Surrogate-model predictions

1. Fm-3m PbSe(110) on I-42d AgGaTe2(101): estimated r²SCAN+rVV10 work of separation 0.47 J/m2